Machine-learning estimates, not calculations

compound	space group	system	functional	remark	result
monoclinic zirconium oxide	-	Cl atom occupying an O lattice site next to an As atom occupying an O lattice site (Cl_O–As_O)	surrogate HSE06	-	complex binding energy (neutral pair from neutral constituents, positive = bound) 3.04 eV
4H-silicon carbide	-	Sc atom occupying a C lattice site next to an As atom occupying a Si lattice site (Sc_C–As_Si)	ML-predicted HSE06	-	complex binding energy (Fermi energy at mid-gap, positive = bound) 1.23 eV
rutile titania	P42/mnm, tetragonal	Ti vacancy next to a W atom occupying a Ti lattice site (V_Ti–W_Ti)	ML-predicted HSE06	shallow levels aren't counted	(+2/-2) CTL below the CBM 2.45 eV
tetragonal SrTiO3	I4/mcm	I on O's site next to Mo on Ti's site	ML-HSE06	-	complex binding energy (Fermi energy at the conduction band edge, positive = bound) 0.04 eV
corundum (aluminium oxide)	-	Li at an interstitial site next to a Sc atom occupying an Al lattice site (Li_i–Sc_Al)	ML-estimated HSE06	shallow levels aren't counted	(+1/-1) CTL above the VBM 6.98 eV
monoclinic hafnium dioxide	-	Co at an interstitial site next to a Ca atom occupying a Hf lattice site (Co_i–Ca_Hf)	estimated HSE06	-	complex binding energy (Ca_Hf′′ + Co_i′ -> (Ca_Hf–Co_i)′′′, positive = bound) 0.07 eV
wurtzite BeO	P63mc	As on Be's site next to Na on Be's site	estimated HSE06	-	complex binding energy (As_Be^{•••} + Na_Be′ -> (As_Be–Na_Be)^{••}, positive = bound) 1.81 eV
zinc-blende InP	F-43m	F on P's site next to Ti on In's site	estimated HSE06	shallow levels aren't counted	(+3/+2) CTL above the VBM 0.36 eV